# Neural-network predictions

Si0.6H0.3B0.1 glass (1.761 g/cm3) was studied in ML-r2SCAN+rVV10 (remark: a learned potential made the glass), where its ΔE_form equals 0.22 eV atom⁻¹.
H17N9Si74 glass (2.388 g/cm3) was studied in ML-r2SCAN+rVV10 (remark: a learned potential made the glass), where its ΔE_form equals 0.08 eV atom⁻¹.